## amorphous Ge6S61Te33
ML-r2SCAN+rVV10 results
remark: a learned potential made the glass
density: 3.68 g/cm³

## Sm2GeO4Te (Pbcm)
ML-DFT-r2SCAN results
remark: 4f levels left out
estimated VBM–CBM gap: 2.08 eV

## amorphous Hf74Zr18Mo8 oxide
ML-r2SCAN with HSE06's shift results
remark: a learned potential made the glass; this method failed a lab check
estimated E_g (Tauc): 4.15 eV

## (110)-oriented Al2Pb(BO3)2Br2 surface (I41/amd, tetragonal)
ML-DFT-r2SCAN results
γ_surf: 0.71 J/m²